Estimates, from a fitted model

Y0.9Cr0.1F3 shows an ML-estimated index of refraction of around 1.39.